Formula & Space group & Theory & Refractive index at long wavelengths \\
\hline
AlHf2LiN4 & Pc & ML-r2SCAN shifted to the HSE06 gap & 2.39 \\
BCsNa2OS2 & Pmmn & ML-r2SCAN+rVV10 shifted to the HSE06 gap & 1.82 \\